Surrogate-model predictions

With estimated DFT-HSE06, we obtain for a pair made of an interstitial F atom and a vacant C site in 4H-SiC a pairing energy (energy released on pairing) for (Va_C–F_i) (q = 0) formed from Va_C (q = +1) + F_i (q = -1) of 2.56 eV.
Calculations on a pair made of a Ti dopant on a Zr site and a Se dopant on an O site in monoclinic ZrO2 in P2_1/c, no. 14 with surrogate DFT-HSE06 yield a pairing energy (energy released on pairing) for (Se_O–Ti_Zr) (q = +4) formed from Se_O (q = +4) + Ti_Zr (q = 0) of 0.99 eV.
With ML-estimated DFT-HSE06, we obtain for a pair made of a P dopant on a Hf site and a Mg dopant on a Hf site in m-HfO2 (remark: shallow levels aren't counted) a trap level Et − Ev (3-/5-) of 5.51 eV.